Estimated by a model fitted to DFT

With surrogate r2SCAN+rVV10, we obtain for tetragonal Sr2Nb5O9(001)/tetragonal K2MgH4(001) (remark: this method failed a lab check: work of separation) an interfacial work of separation of 1.64 J/m2.
With surrogate r2SCAN+rVV10, we obtain for Fm-3m Ir(100) on P213 PtAl(110) an interfacial work of separation of 4.48 J/m2.
With surrogate r2SCAN+rVV10, we obtain for hexagonal WC(10-10)/cubic Nb3Al2C(100) an interfacial work of separation of 3.98 J/m2.
Calculations on cubic LaNi2(111)/cubic KCl(110) with surrogate r2SCAN+rVV10 (remark: this method failed a lab check: work of separation) yield an interfacial work of separation of 0.43 J/m2.
Calculations on trigonal SiTe2(10-10)/cubic PbTe(100) with surrogate r2SCAN+rVV10 (remark: this method failed a lab check: work of separation) yield an interfacial work of separation of 0.25 J/m2.
Calculations on I4/mcm Ta2Si(101) on I4/mmm TiAl3(101) with surrogate r2SCAN+rVV10 yield an interfacial work of separation of 3.81 J/m2.
Calculations on trigonal SiTe2(01-11)/bcc Nb(110) with surrogate r2SCAN+rVV10 yield an interfacial work of separation of 2.95 J/m2.
Calculations on Ca(001) on Si-ended RuSi(111) (caesium chloride structure) with surrogate r2SCAN+rVV10 (remark: this method has passed no lab check, and failed one on pairs that react) yield an interfacial work of separation of 2.86 J/m2.
With surrogate r2SCAN+rVV10, we obtain for Ibam V6Si5(110) on I4/mmm Ba4As2O(110) (remark: this method failed a lab check: work of separation) an interfacial work of separation of 1.22 J/m2.
With surrogate r2SCAN+rVV10, we obtain for P63/mmc Er(10-10) on R-3m LiRhO2(0001) (remark: this method failed a lab check: work of separation) an interfacial work of separation of 2.97 J/m2.
With surrogate r2SCAN+rVV10, we obtain for Cmcm Fe3Al2Si4(010) on P6/mmm ScB2(10-11) an interfacial work of separation of 2.76 J/m2.
With surrogate r2SCAN+rVV10, we obtain for tetragonal CuBSe2(110)/tetragonal BiOF(001) an interfacial work of separation of 0.41 J/m2.
With surrogate r2SCAN+rVV10, we obtain for trigonal CaI2(0001)/M'-GdTaO4(010) an interfacial work of separation of 0.22 J/m2.
Calculations on tetragonal MnAl(001)/kesterite Cu2ZnSnS4(100) with surrogate r2SCAN+rVV10 (remark: this method failed a lab check: work of separation) yield an interfacial work of separation of 2.23 J/m2.
Calculations on P42/mnm IrO2(110) on F-43m ScPdSb(100) with surrogate r2SCAN+rVV10 (remark: this method failed a lab check: work of separation) yield an interfacial work of separation of 2.65 J/m2.
Calculations on CsCl-type TmTl(110)/tetragonal Ba3SiO5(110) with surrogate r2SCAN+rVV10 (remark: this method failed a lab check: work of separation) yield an interfacial work of separation of 1.63 J/m2.
With surrogate r2SCAN+rVV10, we obtain for the V(110)/VB(101) interface (remark: this method has passed no lab check, and failed one on pairs that react) an interfacial work of separation of 5.33 J/m2.
With surrogate r2SCAN+rVV10, we obtain for I-42m V3S(101) on P-1 Te3SeO8(001) (remark: this method failed a lab check: work of separation) an interfacial work of separation of 3.13 J/m2.
Calculations on tetragonal ZrO2(001)/rhombohedral NaHoS2(10-14) with surrogate r2SCAN+rVV10 yield an interfacial work of separation of 0.69 J/m2.
Calculations on rhombohedral KLuS2(10-14)/perovskite KTaO3(110) with surrogate r2SCAN+rVV10 yield an interfacial work of separation of 0.71 J/m2.
Calculations on cubic PdCu3(100)/α-Th(110) with surrogate r2SCAN+rVV10 yield an interfacial work of separation of 3.23 J/m2.
With surrogate r2SCAN+rVV10, we obtain for Fm-3m ThP(100) on Im-3m Ta(100) an interfacial work of separation of 2.58 J/m2.
Calculations on cubic NdSe(100)/hexagonal MgB2(10-10) with surrogate r2SCAN+rVV10 yield an interfacial work of separation of 2.05 J/m2.
With surrogate r2SCAN+rVV10, we obtain for cubic Ba2MgWO6(100)/cubic SiGe(110) an interfacial work of separation of 1.14 J/m2.
With surrogate r2SCAN+rVV10, we obtain for hexagonal YB2(11-20)/rhombohedral Ni3S2(01-12) an interfacial work of separation of 4.04 J/m2.
Calculations on the Pt(111)/OsO2(101) interface with surrogate r2SCAN+rVV10 (remark: this method has passed no lab check, and failed one on pairs that react) yield an interfacial work of separation of 2.15 J/m2.
Calculations on Pmc21 AlInN2(100) [wurtzite (11-20)] on Fm-3m BaO(100) with surrogate r2SCAN+rVV10 yield an interfacial work of separation of 2.11 J/m2.
With surrogate r2SCAN+rVV10, we obtain for monoclinic TiS3(001)/SiO2(100) [P4_12_12] an interfacial work of separation of 0.79 J/m2.
With surrogate r2SCAN+rVV10, we obtain for AlB2-type YbSi2(11-21)/hexagonal Ru(10-10) an interfacial work of separation of 4.28 J/m2.
Calculations on Fd-3m LuRh2(111) on Pnma TcP3(100) with surrogate r2SCAN+rVV10 (remark: this method failed a lab check: work of separation) yield an interfacial work of separation of 3.52 J/m2.
With surrogate r2SCAN+rVV10, we obtain for trigonal Co2AlSi2(01-11)/hexagonal Pt2Si3(0001) an interfacial work of separation of 2.65 J/m2.
Calculations on Cmcm TaB(010) on I4/mmm Th2N2Te(101) with surrogate r2SCAN+rVV10 (remark: this method failed a lab check: work of separation) yield an interfacial work of separation of 1.9 J/m2.